formula, symmetry, system, method, remark, result
tetragonal Ga4ZnCdS8, "P-4, No. 81", "zinc-site vacancy, in the growth that favours it most", ML-r²SCAN+rVV10 with HSE06 band edges, further charges may be stable, E_form (EF at midgap) 1.18 eV
a-SiO2/a-HfO2 interface with W–Sc oxide interlayer (cation ratio 75:25), -, -, ML-r²SCAN, a learned potential made the glass; this method failed a lab check; the HfO2 is largely crystalline, ΔVth -0.156 V
CuZn on Si(111), -, -, ML-r²SCAN with HSE06 band edges, this method failed a lab check, n-type Schottky barrier height 0.63 eV
CaTi2O5, C2/c, "Ca migration by the vacancy mechanism, charge: 2, path: the easiest", ML-r²SCAN on a learned potential's paths, -, migration energy 2.51 eV
rhombohedral In4CdAs4S, "R3m, No. 160", (01-18) surface plane, ML-r²SCAN, -, γ_surf 0.55 J/m²
Pb4Bi, R-3m, -, ML-optB86b-vdW, -, estimated E_gap 0.00 eV
lead(111)/1L-arsenene junction, -, -, ML-r²SCAN+rVV10, -, ideal work of separation (unrelaxed) 0.41 J/m²
glassy (Ga2O3)0.461(GeO2)0.438(Al2O3)0.102, -, -, ML-r²SCAN+rVV10, a learned potential made the glass, energy of formation ΔEf -2.05 eV atom⁻¹